# Surrogate-model predictions

Task: estimate the ML-r2SCAN result for a neutral Sc vacancy in YScMn3FeGe4 (space group Pmm2) (Sc-rich).
Answer: formation energy 3.26 eV